These calculated values have been blurred a little, so none is exact.

The approximate r²SCAN with HSE06 band edges electron barrier for V2H on ZnO(10-10) (remark: this method failed its lab check) is 0.1 eV.
Modelling the Ti₃Co–a-ZrO₂ interface (remark: a learned potential made the glass; doubtful) with approximate r²SCAN with HSE06 band edges, one finds that the hole barrier is 4.46 eV.
Based on approximate r2SCAN, the lowest energy found relative to the nearest pair (charge 0, 4.55 Å apart) for the F-N pair (F_O–N_O) in cubic Y₂O₃ is estimated at 0.20 eV.
Result for the N-vacancy pair (N_O–Vac_O) in cubic In₂O₃ (remark: the host may rearrange around N_O–v_O(+4)), approximate HSE06 level, metastable transition level below conduction band (+4/+3): 1.57 eV.
Using approximate r2SCAN, we find that the energy relative to the main interface site (in place of Si, in the fifth atomic layer of Si) for substitutional Pb on Ge or Si sites at the Si₀.₇₅Ge₀.₂₅/Si(110) interface (areal density 1.19 × 10¹⁴ cm⁻²) (remark: the alloy is an ordered stand-in) is -0.01 eV.
The approximate HSE06 with spin–orbit coupling prediction for the hole barrier from the first layer into the second of the Si₀.₂₈₁₂₅Ge₀.₆₅₆₂₅Sn₀.₀₆₂₅/SiGe (Ge content 43.75%) interface, strained to Ge (001) is 0.42 eV.
